{"compound": "monolayer h-BN in contact with In(001)", "method": "ML-r2SCAN+rVV10", "rigid work of separation [J/m^2]": 0.28}
{"compound": "monolayer BiOI in contact with Pt(111)", "method": "ML-r2SCAN+rVV10", "rigid work of separation [J/m^2]": 0.61}